{"compound": "ZrTe4", "space_group": "P4/mcc", "method": "ML-r2SCAN", "electron-phonon resistivity at 300 K [uOhm cm]": 84}
{"compound": "W3V", "space_group": "Fm-3m", "method": "ML-PBEsol + SOC", "electron-phonon resistivity at 300 K [uOhm cm]": 6.3}
{"compound": "TiNb3C4", "space_group": "C2/m", "method": "ML-r2SCAN", "electron-phonon resistivity at 300 K [uOhm cm]": 23.0}
{"compound": "W2MoAl6C3", "space_group": "P-4", "method": "ML-r2SCAN", "electron-phonon resistivity at 300 K [uOhm cm]": 50}